ML estimates for materials that may not exist (not first-principles results)

ML-DFT-r2SCAN predicts that YCd2InO4 in P-3m1 has a zero-point vibrational energy (ZPVE) of 46 meV per atom.